Surrogate-model predictions

estimated r²SCAN+rVV10 gives cubic TiNiSn(110) deposited on rhombohedral Ba2BiSbO6(01-12) a work of separation of 1.4 J m⁻².
estimated r²SCAN+rVV10 predicts that 413 MAX phase AlTi4N3(0001) deposited on cubic NaBr(100) (remark: this method failed a lab check: work of separation) has a work of separation of 0.59 J m⁻².
estimated r²SCAN+rVV10 predicts that Fm-3m Ag(111) on Fm-3m Cs2PbCl6(100) (remark: this method failed a lab check: work of separation) has a work of separation of 0.27 J m⁻².
estimated r²SCAN+rVV10 gives tetragonal Mo5Si3(110) deposited on orthorhombic Pt3Ge2(100) a work of separation of 4.02 J m⁻².
estimated r²SCAN+rVV10 gives fluorite-type NiSi2(111) deposited on hexagonal Pt2B(0001) a work of separation of 3.42 J m⁻².
estimated r²SCAN+rVV10 predicts that δ-NbN(100) deposited on half-Heusler ZrCoBi(100) (remark: this method failed a lab check: work of separation) has a work of separation of 2.13 J m⁻².
estimated r²SCAN+rVV10 gives the Sr(001)/NaTaO3(001) (orthorhombic perovskite type) interface (remark: this method failed a lab check: a work of adhesion's change between two substrates) a work of separation of 1.12 J m⁻².
estimated r²SCAN+rVV10 gives orthorhombic Ag2GeS3(110) deposited on hexagonal MoTe2(0001) a work of separation of 0.3 J m⁻².